Read every value below as a machine-learned estimate of what the stated method would give, not as a calculation or measurement. Some random noise has been added.

Q: What is the estimated DFT-r2SCAN solute segregation energy (energy with the dopant at its preferred interface site less that with it in the semiconductor) for the W_i defect at the erbium (hcp)/silicon (111) interface (remark: an idealized interface)? A: about -1.4 eV.
The estimated DFT-r2SCAN functional places the segregation energy (dopant energy at the best interface site minus that inside the semiconductor) for the boron-on-Ge substitution at the interface that germanium (001) forms with yttrium monosilicide (CrB type) (remark: an idealized interface) at -0.51 eV.
With exchange and correlation described by estimated DFT-r2SCAN, the segregation energy (minimum dopant energy over interface sites minus its energy within the semiconductor) for the Cr_i defect located at the silicon (001)/Ca$_{5}$Ge$_{3}$ boundary (remark: an idealized interface) is about -1.4 eV.
The short answer is that the estimated DFT-r2SCAN segregation energy per atom (most stable interface position minus a position inside the semiconductor) for palladium on silicon (110) with one gallium atom in place of a host Si atom at the interface (remark: an idealized interface) is about -0.6 eV.
System: the indium-on-Si substitution placed at the tungsten-on-SiGe (110) interface (remark: an idealized interface); functional: estimated DFT-r2SCAN; segregation energy (final minus initial energy as the dopant leaves the semiconductor interior for the best interface site): about -0.31 eV.
Estimated DFT-r2SCAN | the niobium trialuminide/silicon (001) interface with substitutional carbon (remark: an idealized interface) | best-site segregation energy (interface minus semiconductor interior) | about -0.24 eV
Going by estimated DFT-r2SCAN, the minimum segregation energy (interface minus semiconductor interior, at the most favourable site) for the TiNi$_{2}$Ga/germanium (110) heterointerface hosting sodium at an interstitial site (remark: an idealized interface) should be -0.7 eV.
The estimated DFT-r2SCAN result for the dopant segregation energy (positive if the dopant prefers the semiconductor interior to every interface site) of carbon substituting for Si at an interface site in the Zr$_{5}$Pb$_{3}$/silicon (001) stack (remark: an idealized interface) is -1.1 eV.
The predicted best-site segregation energy (interface minus semiconductor interior) for carbon occupying one Si site at an interface site in the a-La$_{0.6}$Sc$_{0.4}$O$_{1.5}$/SiGe (001) stack (remark: an idealized interface; a learned potential made the glass), using estimated DFT-r2SCAN, is -1.3 eV.
Using estimated DFT-r2SCAN, we find that the interface segregation energy (lowest-energy interface site minus semiconductor bulk site) for an interstitial boron atom at the interface of SiGe (001) with an overlayer of ZrPt$_{3}$ (remark: an idealized interface) is -2.64 eV.
With estimated DFT-r2SCAN, the bulk-to-interface segregation energy for a single chromium interstitial at the interface of LaNi$_{3}$ on silicon (111) (remark: an idealized interface) is -1.63 eV.
For fluorine at an interstitial site at the interface of silicon (001) with an overlayer of hafnium (hcp) (remark: an idealized interface), we find the estimated DFT-r2SCAN interfacial dopant segregation energy to be about -1.5 eV.
Estimated DFT-r2SCAN predicts the interface segregation energy for antimony on the Ge sublattice at the buried interface of silver-covered germanium (110) (remark: an idealized interface) to be about -1.0 eV.
For the segregation energy per dopant atom of an extra palladium atom between lattice sites where ScIr$_{2}$ (relaxed from COD 2310175) meets germanium (111) (remark: an idealized interface), estimated DFT-r2SCAN yields about -2.5 eV.
Question: For the Y$_{3}$Ge$_{5}$/silicon (111) interface with phosphorus on the Si sublattice (remark: an idealized interface), what is the interface segregation energy (referenced to the dopant inside the semiconductor, negative if the best interface site attracts it) in estimated DFT-r2SCAN? Answer: about -0.4 eV.
The estimated DFT-r2SCAN value of the segregation energy (final minus initial energy as the dopant leaves the semiconductor interior for the best interface site) for the dizirconium silicide (relaxed from COD 2310931)/SiGe (001) heterointerface hosting the O_i defect (remark: an idealized interface) is about -1.9 eV.
Entry for a substitutional magnesium atom placed at the V$_{3}$Ge (relaxed from COD 1538974)-on-germanium (110) interface (remark: an idealized interface): estimated DFT-r2SCAN segregation energy per dopant atom = -1.9 eV.
